Compound	Symmetry	Case	Theory	Phonon thermal conductivity [W/mK]
Sm2TiRe2PdSeO12	C2/c	at 300 K	ML-r2SCAN	2.42
orthorhombic strontium uranate	-	at 300 K	ML-r2SCAN	2.19
Dy2MgS4	C2/m	at 300 K	ML-r2SCAN+rVV10	3.23
Ca3RaS9Sr8Te3	Immm	at 300 K	ML-r2SCAN+rVV10	3.26
F11Ni6O	C2	at 300 K	ML-r2SCAN+U	6.4
CuOS2SbSr	P21/m	at 300 K	ML-r2SCAN	1.21
GaVO4	Pnc2	at 300 K	ML-r2SCAN+U	5.0
AlTl8SeS4	C2	at 300 K	ML-r2SCAN	0.37
BaCr(PO4)2	C2/m	at 300 K	ML-r2SCAN+U	3.20
AlGa2LaO6	R-3	at 300 K	ML-r2SCAN	5.0
B6GaO18Sr6Y	R-3	at 300 K	ML-r2SCAN	2.17
TiAl2ZnS6	C2/m	at 300 K	ML-r2SCAN+rVV10	2.75
BInLi2Se4	I-4	at 300 K	ML-r2SCAN+rVV10	5.7
CdFe2S4	P-3m1	at 300 K	ML-r2SCAN	3.55
Ba3CoO4	C2/c	at 300 K	ML-r2SCAN+U+rVV10	1.63
ClKO2Zn2	P6222	at 300 K	ML-r2SCAN+rVV10	1.85
CuEu2H4O12Se2	P21/c	at 300 K	ML-r2SCAN	1.65
Co5O8Zr	P-1	at 300 K	ML-r2SCAN+U	9.9
ZnMg2F6	P-31m	at 300 K	ML-r2SCAN	7.7
Ga2Ge2O7	Fd-3m	at 300 K	ML-r2SCAN	2.83
Ba3Li4N4	Immm	at 300 K	ML-r2SCAN	1.99
As6CaHf4O24	R-3	at 300 K	ML-r2SCAN	1.10
Ga2Li4Mn2Sb2Se14Sn3	P4/mmm	at 300 K	ML-r2SCAN+rVV10	1.21
K6NiO4	P63mc	at 300 K	ML-r2SCAN	1.53
MgB2C2	Pnnm	at 300 K	ML-r2SCAN	46
NP3Sr6	R-3	at 300 K	ML-r2SCAN+rVV10	2.53
Ba3Y4O9	C2/m	at 300 K	ML-r2SCAN	2.78
Ba2O11Sn5SrTe2	P1	at 300 K	ML-r2SCAN	1.19
Ba3TiP2S10	I4/mcm	at 300 K	ML-r2SCAN+rVV10	0.82
HfAuAl	F-43m	at 300 K	ML-r2SCAN	28.9
Hg2InNaSe4	Pmn21	at 300 K	ML-r2SCAN	0.38
Cd2GeSe4Zn	I-42m	at 300 K	ML-r2SCAN	1.88